At the ML-r²SCAN level, gold indium sulfide (AuInS₂) (P6₃/mmc, #194) shows an electron DOS effective mass of 0.29 m_e.

According to ML-r²SCAN+rVV10, CoOCl (Pmmn) has an electron DOS effective mass of 5.1 m_e.

At the ML-r²SCAN level, nickel platinum oxide (Ni₂Pt₃O₈) (C2/m, #12) shows an electron DOS effective mass of 3.6 m_e.

According to ML-r²SCAN, HgZnSe2 (Pmc21) has an electron DOS effective mass of 0.059 m_e.